Al2 Ni3 Zn1 (space group No. 123), Al/Zn site exchange, charge: 0; ML-DFT (r2SCAN); formation energy of a close antisite pair 0.04 eV
Y5Os4Ta (space group P4/mmm), Ta and Os on each other's sites, charge: 0; ML-DFT (r2SCAN); formation energy of a close antisite pair 0.41 eV